Rough figures, taken from calculations and perturbed at random.

Turning to a V_O-Sc_Zr pair in monoclinic zirconia, the approximate r²SCAN ΔE relative to the closest pair (lowest found, q = +1, d = 5.02 Å) amounts to about 0.67 eV.
If you need the ΔE relative to the closest pair (lowest found, q = +1, d = 5.45 Å) for a Sn_Si-Sb_Si pair in diamond cubic silicon (#227), approximate r²SCAN gives 0.1 eV.
For a Mg_Ga-Mg_Ga pair in zinc blende gallium phosphide, the ΔE relative to the closest pair (lowest found, q = -2, d = 5.45 Å) at the approximate r²SCAN level of theory is 0.0 eV.
The ΔE relative to the closest pair (lowest found, q = +1, d = 4.37 Å) obtained with approximate r²SCAN for a Si_Al-B_Al pair in w-aluminum nitride is 0.05 eV.
The approximate r²SCAN number for the ΔE relative to the closest pair (lowest found, q = -1, d = 4.0 Å) of a N_O-Al_Sc pair in cubic scandium oxide (#206) is -0.40 eV.
For a C_N-C_N pair in wurtzite aluminum nitride, the ΔE relative to the closest pair (lowest found, q = -2, d = 4.37 Å) expected from approximate r²SCAN is about -0.13 eV.
For an Y_Hf-Mg_Hf pair in monoclinic hafnium oxide, we find the approximate r²SCAN ΔE relative to the closest pair (lowest found, q = -3, d = 4.54 Å) to be about -0.03 eV.
Based on approximate r²SCAN, the ΔE relative to the closest pair (lowest found, q = -2, d = 4.37 Å) for an Y_Zr-N_O pair in zircon (ZrSiO4) is estimated at -0.17 eV.
